According to ML-r2SCAN with HSE06 band edges, an YGe/6H-SiC(0001) stack (remark: this method failed a lab check) has an E_c − E_F at the interface of 0.9 eV.
At the ML-r2SCAN with HSE06 band edges level, B replacing O in monoclinic lead fluoride sulfate (C2/c) (remark: further charges may be stable) shows a (0/−1) acceptor level above the valence band of 2.6 eV.
At the ML-r2SCAN+rVV10 level, TaN(101̄1) (ε-TaN type) with a CuPd(110) overlayer (remark: this method failed a lab check) shows a work of separation of 3.2 J m-2.
According to ML-r2SCAN meta-GGA, tetragonal Li₅Cd₅O₆ (P4/nmm) has a K_0 of 89 GPa.